## CrTi$_{3}$O$_{6}$ (space group Cc)
ML-r2SCAN meta-GGA results
ferromagnetic stabilization energy relative to the lowest competing magnetic order: -9 meV per magnetic atom